# Surrogate-model predictions for real and hypothetical materials

Compound & Symmetry & Functional & Average electron effective mass [m_0] \\
\hline
B16H16O6 & P-1 & ML-r²SCAN+rVV10 & 4 \\
NiCr2O7 & P21 & ML-r²SCAN+U & 8 \\
ZnMoPt3O10 & P1 & ML-r²SCAN+U & 1.6 \\
Ca(OH)Cl & P6_3mc & ML-r2SCAN & 0.5 \\
YGaO3 & C2/m & ML-HSE06 with spin-orbit coupling where it matters, over all directions & 0.4 \\
C6H11Cl13N2Zn6 & C2 & ML-r²SCAN+rVV10 & 0.9 \\
LaSeBr & Pnma & ML-r²SCAN+rVV10 & 0.8 \\
Ca2CrNbO6 & Fm-3m & ML-r²SCAN+U & 0.7 \\
C7H8O2S & P-4 & ML-r²SCAN+rVV10 & 5 \\
Au3AsS3 & R3c & ML-HSE06 with spin-orbit coupling where it matters & 0.4 \\
C14F12Cl4Mn & C2/m & ML-r²SCAN+rVV10 & 4 \\
C14H12O8Mg2 & I41/a & ML-r²SCAN+rVV10 & 5 \\
K2MgHf2S6 & C2/m & ML-r²SCAN+rVV10 & 0.8 \\
CdGa4As4S & Cm & ML-r2SCAN & 0.07 \\
Cs8MgZn3F16 & I4/mmm & ML-r²SCAN+U & 0.5 \\
La7Re2PdO16 & P2 & ML-r2SCAN & 11 \\
ordered Ba0.8Ca0.2Te & P-1 & ML-r²SCAN+rVV10 & 0.4 \\
CdSe & P6_3mc & ML-r²SCAN, without spin-orbit coupling, over all directions & 0.10 \\
Mg2Ga2SnPdO9 & Pm & ML-r²SCAN+rVV10 & 1.3 \\
CsCaH2F & P4/mmm & ML-r2SCAN & 0.5 \\
LiAsCaS4 & Imma & ML-r2SCAN & 0.5 \\
PtTi16V7O40 & P-1 & ML-r²SCAN+U & 12 \\
SrHg2O2F2 & P2_1/c & ML-r2SCAN & 0.5 \\
SrCa2Be2ZnSe6 & C2/c & ML-r2SCAN & 0.5 \\
KAsS3 & P6_3/mmc & ML-r²SCAN+rVV10 & 0.4 \\
CsAgHfS3 & P2_1/m & ML-r2SCAN & 0.8 \\
Na3CoH6 & Pnma & ML-r2SCAN & 0.9 \\
Y2Zr6O15 & P321 & ML-r2SCAN & 2.6 \\
ordered Sr0.5Ca0.5Ta2O6 & R3m & ML-r²SCAN+U & 0.9 \\
GaCo2AgGe3Se6 & P1 & ML-r2SCAN & 1.6 \\
C19H19CoPd & P2_1 & ML-r²SCAN+rVV10 & 7 \\
RbSnBrClF & P-1 & ML-r²SCAN+rVV10 & 0.8 \\